1. Rb$_{4}$SeTe in P4/mmm: ML-r2SCAN+rVV10 c-axis electron effective mass 0.3 mₑ
2. As$_{5}$KO$_{13}$ in C2/m: ML-DFT-r2SCAN c-axis electron effective mass 0.5 mₑ
3. Cl$_{4}$KTl$_{3}$ in Cmmm: ML-r2SCAN+rVV10 c-axis electron effective mass 0.3 mₑ
4. CdEuI$_{4}$ in P2/m: ML-r2SCAN+U+rVV10 c-axis electron effective mass 0.6 mₑ
5. GeO$_{6}$RuTi in P$\bar{1}$: ML-DFT-r2SCAN c-axis electron effective mass 3 mₑ
6. Ca$_{5}$Sb$_{4}$Sr in P$\bar{3}$m1: ML-r2SCAN+rVV10 c-axis electron effective mass 0.8 mₑ
7. Fr2KMgHgBr7 in P-1: ML-r2SCAN+rVV10 c-axis electron effective mass 0.7 mₑ
8. CdO$_{4}$PRb in Cmcm: ML-DFT-r2SCAN c-axis electron effective mass 0.4 mₑ
9. B$_{8}$BiFe$_{6}$O$_{24}$Sc in P2: ML-r2SCAN+U c-axis electron effective mass 28 mₑ
10. F$_{4}$LiU in I4$_{1}$/a: ML-r2SCAN+U c-axis electron effective mass 12 mₑ
11. F$_{11}$Mn$_{2}$PbZn in R$\bar{3}$: ML-r2SCAN+U c-axis electron effective mass 3 mₑ
12. CeK$_{2}$MgSe$_{4}$ in P2/m: ML-r2SCAN+rVV10 c-axis electron effective mass 30 mₑ
13. Cl$_{4}$ITl$_{5}$ in C2/m: ML-r2SCAN+rVV10 c-axis electron effective mass 0.3 mₑ
14. BeTe$_{2}$Zn in Pmn2$_{1}$: ML-r2SCAN+rVV10 c-axis electron effective mass 0.6 mₑ
15. O$_{9}$Rb$_{2}$Si$_{4}$ in P6$_{3}$/m: ML-DFT-r2SCAN c-axis electron effective mass 0.5 mₑ
16. LuNaSTe in I2$_{1}$2$_{1}$2$_{1}$: ML-r2SCAN+rVV10 c-axis electron effective mass 0.5 mₑ